Compound, Symmetry, Functional, Effective mass of a hole (m*h) [m0]
F₆FeMn, I4mm, ML-r²SCAN+U, 1.9
Ag₃GaS₃, P2₁/c, ML-r²SCAN, 1.2